Machine-learning estimates, not calculations

[surrogate HSE06] β-Si3N4, Hf in place of one Si atom next to interstitial Mn (remark: shallow levels aren't counted): -2/-3 level relative to the VBM = 5.66 eV
[estimated HSE06] bulk 2H-MoS2, complex of scandium replacing a molybdenum atom and an extra, interstitial iron atom (remark: shallow levels aren't counted): +1/0 level, VBM-referenced = 0.09 eV